Rough figures, taken from calculations and perturbed at random

monoclinic HfO2 (P21/c), (C_O–V_O) defect complex
functional: approximate DFT-HSE06
transition level above valence band (-1/-2): 4.87 eV